All results below come from a machine-learned surrogate that estimates what the named method would give; none is a calculation or measurement. Some random noise has been added.

Based on surrogate HSE06, the pair binding energy for Re on the Ge sublattice directly beside a single Mn atom replacing Ge in germanium (remark: all defects neutral) is estimated at 2.0 eV.
We consider the Pd_i defect attached to the vacancy-dopant cluster Sb4V in Si (Fd-3m) (remark: all defects neutral), for which the surrogate HSE06 incremental interstitial binding energy is about 1.5 eV.
We report the surrogate HSE06 total vacancy-dopant binding energy for the N3TeV cluster in germanium (remark: all defects neutral) as about 8.0 eV.
Applied to a vacancy with one Sb on neighbouring lattice sites in germanium after capturing interstitial Mo, surrogate HSE06 gives the incremental binding energy (separate cluster and interstitial minus the combined complex, all neutral) as about 2.7 eV.
The short answer is that the surrogate HSE06 binding energy of the added interstitial for an extra Cu atom between lattice sites attached to a vacancy decorated with two In on adjacent substitutional sites in Ge (remark: all defects neutral) is 2.3 eV.
Going by surrogate HSE06, the binding energy (separated minus paired, all defects neutral) for vanadium on the Si sublattice and an extra Ni atom between lattice sites side by side in SiGe (F-43m) should be 0.9 eV.
